Surrogate-model predictions

With estimated DFT-HSE06, we obtain for B on Zn's site next to Cl on O's site in wurtzite ZnO (P63mc) a binding energy for neutral defects (positive means attraction) of -0.3 eV.

With estimated DFT-HSE06, we obtain for an Al_Sc-Na_i pair in bixbyite O3Sc2 a binding energy for neutral defects (positive means attraction) of 0.67 eV.

Calculations on a Re_W-V_W pair in tungstenite (S2W) (No. 194) with ML-predicted DFT-HSE06 yield a binding energy for (Re_W–V_W)^2- from Re_W^0 + V_W^2- (positive means attraction) of 1.27 eV.

Calculations on Te on Ge's site next to a vacancy of Ge in diamond-cubic Ge (Fd-3m) with ML-estimated DFT-HSE06 yield a binding energy for Fermi level at the conduction band minimum (positive means attraction) of 2.7 eV.

Calculations on Nb diffusing interstitially in HfO4Si (No. 141) (zircon-type, +1 charge state) with estimated DFT-r2SCAN yield a migration barrier of 0.56 eV.

Calculations on interstitial Fe next to interstitial N in monoclinic HfO2 (P21/c) with ML-DFT-HSE06 (remark: shallow levels aren't counted) yield an ε(2+/1+) − E_v of 2.09 eV.

With estimated DFT-r2SCAN, we obtain for Mo diffusing interstitially in CaF2 (No. 225) (fluorite-type, +3 charge state) a migration barrier of 2.51 eV.

With surrogate DFT-HSE06, we obtain for In diffusing interstitially in CSi (No. 186) (4H, -1 charge state) a migration barrier of 1.68 eV.